Surrogate-model predictions

When P-3m1 Ta2C(10-10) on Pnnm FeAs2(010) is calculated with ML-predicted r2SCAN+rVV10 (remark: this method failed a lab check: work of separation), the work of separation is 3.73 J/m². We ran ML-predicted r2SCAN+rVV10 on lithium oxide (111) [Fm-3m] covered by cadmium oxide (100) [Fm-3m] and found that its work of separation is 0.62 J/m². When I41/amd ScVO4(101) on P63/mmc MoTe2(0001) is calculated with ML-predicted r2SCAN+rVV10, the work of separation is 0.36 J/m². We ran ML-predicted r2SCAN+rVV10 on Hf3Si2(100) [P4/mbm] covered by tantalum carbide (100) [Fm-3m] and found that its work of separation is 2.85 J/m². We ran ML-predicted r2SCAN+rVV10 on potassium auride oxide (110) [Pm-3m] covered by HoHg(110) [Pm-3m] (remark: this method failed a lab check: work of separation) and found that its work of separation is 1.05 J/m². We ran ML-predicted r2SCAN+rVV10 on P-6m2 TaN(11-20) on P2/c ScNbO4(110) (remark: this method failed a lab check: work of separation) and found that its work of separation is 2.71 J/m². When Fd-3m ZrMo2(110) on P4/mmm TiAl(001) is calculated with ML-predicted r2SCAN+rVV10, the work of separation is 4.44 J/m². We ran ML-predicted r2SCAN+rVV10 on yttrium dodecaboride (110) [Fm-3m] covered by thorium monotelluride (110) [Pm-3m] and found that its work of separation is 3.36 J/m².